Estimated by a model fitted to DFT

wurtzite ZnO, nearest-neighbor pair of Mg on the Zn site and In in place of one Zn atom
functional: ML-predicted HSE06
binding energy (positive if they attract) (between neutral defects): -0.01 eV

wurtzite GaN in P63mc, first-neighbour pair formed by a single Fe interstitial and Li on the Ga sublattice
functional: ML-estimated HSE06
remark: shallow levels aren't counted
location of ε(+2/+1) above the valence band edge: 0.4 eV

4H-SiC in P63mc, aluminum in place of one carbon atom paired with substitutional titanium on the silicon sublattice
functional: ML-HSE06
pair binding energy at total charge -1: 0.33 eV

polar orthorhombic HfO2 in Pca21, complex of substitutional Na on the Hf sublattice and a V_O vacancy
functional: ML-estimated HSE06
complex binding energy for total charge -3: 0.26 eV

Hf0.5Zr0.5O2 in hafnia's polar orthorhombic form, with Hf and Zr in alternate (001) planes, Ta_Zr substitutional defect paired with the As_O substitutional defect at nearest-neighbour distance
functional: estimated HSE06
remark: shallow levels aren't counted
thermodynamic charge transition level (0/-1) from the valence band: 4.84 eV

beta-Si3N4, Zr_Si substitution beside a C_N substitution
functional: ML-estimated HSE06
remark: shallow levels aren't counted
thermodynamic 0/-1 level above the valence band: 1.87 eV

silicon, interstitial Cr as a nearest neighbour of As substituting for Si
functional: ML-estimated HSE06
energy gain upon As_Si(+1) + Cr_i(0) + e⁻ → As_Si–Cr_i(0): 0.16 eV

bulk hexagonal BN, one C atom in place of a host B atom and one Ta atom in place of a host B atom side by side
functional: estimated HSE06
remark: shallow levels aren't counted
transition level above valence band (+2/+1): 2.08 eV

2H-MoS2 in P63/mmc, nearest-neighbour pair of Mn at a site normally held by Mo and Li occupying one Mo site
functional: estimated HSE06
fixed-charge binding energy (q = 0): 0.83 eV

Ga2O3 in C2/m, Co_int, q = 0, β-phase
functional: ML-predicted HSE06
kinetic barrier to long-range diffusion: 0.08 eV

germanium, Na on Ge's site next to interstitial Ni
functional: estimated HSE06
binding energy (positive if they attract) (between neutral defects): 1.17 eV

LaAlO3, mobile interstitial Cr with charge +3, rhombohedral
functional: surrogate r2SCAN
migration energy: 2.31 eV